P63/mmc Co(0001) on Fm-3m NaF(100); ML-r²SCAN+rVV10 with HSE06 band edges (remark: this method failed a lab check); n-type barrier height: 3.9 eV
Ta$_2$Si(112)/MgCN$_2$(01$\bar{1}$2) stack; ML-r²SCAN+rVV10 with HSE06 band edges (remark: this method failed a lab check); n-type barrier height: 1.9 eV
P63/mmc MnBi(10-10) on Pnma YAlO3(110); ML-r²SCAN+rVV10 with HSE06 band edges (remark: this method failed a lab check); n-type barrier height: 3.1 eV
BaAg$_5$(0001)/Ga$_2$AsP(100) [zincblende (110)] stack; ML-r²SCAN+rVV10 with HSE06 band edges (remark: this method failed a lab check); n-type barrier height: 1.2 eV